Surrogate-model predictions

ML-predicted r2SCAN+rVV10 gives a monoclinic TiO (001)/CsCl-type LiTl (111) junction a work of separation W$_{sep}$ of 1.61 J/m². ML-predicted r2SCAN+rVV10 predicts that La (111)/Y-terminated YB$_2$ (11−21) (remark: this method has passed no lab check, and failed one on pairs that react) has a work of separation W$_{sep}$ of 1.83 J/m². ML-predicted r2SCAN+rVV10 predicts that a cubic Laves phase NdPt$_2$ (100)/fcc Pd (110) junction has a work of separation W$_{sep}$ of 3.96 J/m². ML-predicted r2SCAN+rVV10 predicts that an orthorhombic TiSi (110)/rhombohedral RbSmO$_2$ (10-14) junction (remark: this method failed a lab check: work of separation) has a work of separation W$_{sep}$ of 1.03 J/m². ML-predicted r2SCAN+rVV10 gives Pm-3m SmRh(111) on I4/mmm KAgO(101) (remark: this method failed a lab check: work of separation) a work of separation W$_{sep}$ of 1.37 J/m². ML-predicted r2SCAN+rVV10 gives a tetragonal SnO (001)/orthorhombic CaMnO$_3$ (010) junction a work of separation W$_{sep}$ of 0.86 J/m². ML-predicted r2SCAN+rVV10 gives a tetragonal Mn$_2$Au (001)/rhombohedral Ba$_2$PCl (10-14) junction (remark: this method failed a lab check: work of separation) a work of separation W$_{sep}$ of 1.22 J/m². ML-predicted r2SCAN+rVV10 gives an orthorhombic Cu$_2$SnTe$_3$ (010)/cubic GeTe (111) junction (remark: this method failed a lab check: work of separation) a work of separation W$_{sep}$ of 0.37 J/m².